Estimates, from a fitted model

# ML-estimated band gap energy [electron-volts]; ML-estimated static relative permittivity; ML-estimated Debye temperature [kelvin]; ML-estimated highest Γ-point phonon frequency [cm⁻¹]
monoclinic TlSn<sub>2</sub>Cl<sub>5</sub> (P2<sub>1</sub>/c) is 3.65 25 150 240
La<sub>3</sub>BTeO<sub>9</sub> is 4.03 15 370 1200
Ge<sub>0.06</sub>Si<sub>0.94</sub>P<sub>2</sub> is 1.75 15 490 540
W<sub>0.25</sub>Mo<sub>0.75</sub>F<sub>6</sub> is 4.66 5.5 200 880
RbCuB<sub>3</sub>P<sub>2</sub>S<sub>11</sub> is 2.51 7.1 250 860
rhombohedral Mn<sub>2</sub>CrO<sub>4</sub> (R-3m) is 2.22 12 490 660
DyCo0.01Mn0.99AsO is 0.93 18 280 440
Ga0.8La1.2Se3 is 1.72 17 240 260
La<sub>1.73</sub>Ti<sub>0.27</sub>O<sub>2.28</sub>N<sub>0.66</sub> is 2.50 36 390 750
Li<sub>5</sub>Co<sub>2</sub>S<sub>5</sub> is 1.85 10 350 460
Sb<sub>0.9</sub>Bi<sub>0.1</sub>Cl<sub>5</sub> is 2.64 5.4 140 420
NiS<sub>2</sub>N<sub>2</sub>O<sub>2</sub> is 2.39 5.8 300 1500
tetragonal Cs<sub>0.75</sub>Rb<sub>0.25</sub>FeSb (P4/nmm) is 0.53 14 160 260
Tl<sub>4</sub>Zn<sub>3</sub>Si<sub>2</sub>Te<sub>9</sub> is 1.13 21 140 360
Sn<sub>0.4</sub>Ca<sub>0.6</sub>Se is 1.43 30 250 200
Cd<sub>0.1</sub>Ga<sub>0.8</sub>Te<sub>0.2</sub>Sb<sub>0.9</sub> is 0.69 16 230 230
I-4 MnCd2ZnSe4 is 2.30 9 200 230
Ge<sub>3</sub>Se<sub>4</sub> is 1.70 13 190 280
Si<sub>0.92</sub>Al<sub>0.08</sub> is 0.86 13 560 520
Pa-3 NiS1.9Se0.1 is 0.46 12 420 470
EuIn<sub>2</sub>Si<sub>4</sub>Ir<sub>4</sub> is 0.31 29 300 460
Li<sub>3</sub>Sb<sub>0.97</sub>P<sub>0.03</sub>O<sub>4</sub> is 4.76 11 550 740
Cs<sub>2</sub>RbBiCl<sub>6</sub> is 3.34 10 140 260
Cr0.6Ga0.4CoO2 is 2.32 13 510 680